Estimates for ideal, clean interfaces

When Fm-3m Al(110) on P4132 Nb3Al2C(100) is calculated with ML-predicted r2SCAN+rVV10, the work of separation is 3.37 J/m².

When I4/mmm Ca2ZnN2(110) on R-3m YOF(0001) is calculated with ML-predicted r2SCAN+rVV10, the work of separation is 0.56 J/m².

We ran ML-predicted r2SCAN+rVV10 on a cubic YIr2 (100)/tetragonal Pt2Si (112) stack and found that its work of separation is 3.9 J/m².

When a 413 MAX phase AlTi4N3 (0001)/rhombohedral InSe (0001) stack is calculated with ML-predicted r2SCAN+rVV10 (remark: this method failed a lab check: work of separation), the work of separation is 2.37 J/m².

When a FeB-type TiB (210)/orthorhombic PdGe (101) stack is calculated with ML-predicted r2SCAN+rVV10, the work of separation is 3.05 J/m².

When an ε-Ni3N (0001)/orthorhombic Ag3AsS4 (010) stack is calculated with ML-predicted r2SCAN+rVV10 (remark: this method failed a lab check: work of separation), the work of separation is 2.15 J/m².

We ran ML-predicted r2SCAN+rVV10 on a β-Co (111)/cubic CaO (100) stack (remark: this method failed a lab check: work of separation) and found that its work of separation is 1 J/m².

When a cubic Ge (110)/trigonal Mg3Sb2 (0001) stack is calculated with ML-predicted r2SCAN+rVV10, the work of separation is 1.08 J/m².

We ran ML-predicted r2SCAN+rVV10 on Fm-3m Co2MnSi(110) on Pm-3m PrMg(110) and found that its work of separation is 3.09 J/m².

We ran ML-predicted r2SCAN+rVV10 on the HfGeO4 (112)/Al (111) interface (remark: this method failed a lab check: a work of adhesion's change between two substrates) and found that its work of separation is 2.03 J/m².

We ran ML-predicted r2SCAN+rVV10 on a cubic LuRh2 (110)/body-centered cubic V (110) stack and found that its work of separation is 5.17 J/m².

We ran ML-predicted r2SCAN+rVV10 on a tetragonal WSi2 (101)/Fe2P-type Pd2Si (0001) stack and found that its work of separation is 3.16 J/m².

When a Mn5Si3-type Y5Si3 (10-10)/orthorhombic CaCl2 (010) stack is calculated with ML-predicted r2SCAN+rVV10 (remark: this method failed a lab check: work of separation), the work of separation is 0.88 J/m².

We ran ML-predicted r2SCAN+rVV10 on a rhombohedral Ti5Al2C3 (0001)/tetragonal CuGaS2 (101) stack (remark: this method failed a lab check: work of separation) and found that its work of separation is 3.21 J/m².

We ran ML-predicted r2SCAN+rVV10 on an orthorhombic LaGaO3 (110)/orthorhombic LaRhO3 (110) stack and found that its work of separation is 2.03 J/m².

When R-3m KHoS2(0001) on Fm-3m Cs2TeBr6(111) is calculated with ML-predicted r2SCAN+rVV10, the work of separation is 0.37 J/m².

We ran ML-predicted r2SCAN+rVV10 on a hexagonal CrSb (10-10)/NaCl-type ThP (100) stack and found that its work of separation is 1.05 J/m².

When Fm-3m YP(100) on I41md NbAs(001) is calculated with ML-predicted r2SCAN+rVV10, the work of separation is 2.7 J/m².

When P63/mmc Pr(0001) on Pnma Pd3B(010) is calculated with ML-predicted r2SCAN+rVV10, the work of separation is 3.28 J/m².

We ran ML-predicted r2SCAN+rVV10 on a MgCu2-type HfMo2 (111)/hexagonal Ti2AlC (0001) stack and found that its work of separation is 5.47 J/m².

We ran ML-predicted r2SCAN+rVV10 on a body-centered cubic Ta (110)/hexagonal BaAg5 (11-21) stack and found that its work of separation is 2.55 J/m².

We ran ML-predicted r2SCAN+rVV10 on a tetragonal CuAl2 (211)/cubic HoTe (100) stack and found that its work of separation is 1.4 J/m².

We ran ML-predicted r2SCAN+rVV10 on a cubic PtAl (111)/cubic SrF2 (111) stack (remark: this method failed a lab check: work of separation) and found that its work of separation is 0.8 J/m².

When a tetragonal Ni2B (101)/trigonal CaZn2As2 (10-11) stack is calculated with ML-predicted r2SCAN+rVV10 (remark: this method failed a lab check: work of separation), the work of separation is 2.11 J/m².